Cs2Cu2US4 (C2/m)
functional: ML-r²SCAN+rVV10
hole effective mass: 2.01 m_0

Lu8V6S15 (Fm-3m, No. 225)
functional: ML-DFT-r2SCAN
ρ(300 K): 120 μΩ-cm